Approximate values: calculated results with some random noise added.

Modelling diffusion of interstitial Pt in orthorhombic Si2N2O (q=0) with approximate HSE06, one finds that the barrier to migration in the [0 0 1] direction is 0.92 eV.
Here the ideal work of separation with unrelaxed surfaces for the interface between AuPt and SiO2 (remark: a learned potential made the glass) is given by approximate r2SCAN as 0.1 J/m^2.
Q: What is the approximate HSE06 complex binding energy for neutral defects (positive = bound) for C on O's site next to Fe on Ga's site in beta-Ga2O3 (C2/m)? A: about -0.29 eV.
In this work, the complex binding energy for (Fe_Ga-S_O)^{4+} formed from Fe_Ga^{0} + S_O^{4+} (positive = bound) for the Fe–S complex (Fe_Ga–S_O) in monoclinic Ga2O3 (remark: Fe_Ga–S_O(+4) may not be converged; S_O(+4) may not be converged; the host may rearrange around S_O(+4)) at the approximate PBE0 level is about 0.12 eV.
